# Values estimated by a neural network (not simulated directly)

ML-r2SCAN on a learned potential's paths predicts that migration of the Mg vacancy in hexagonal magnesium selenide (MgSe) (P6$_3$mc) (ion charge: 2, path: the easiest) has a migration barrier of 0.75 eV.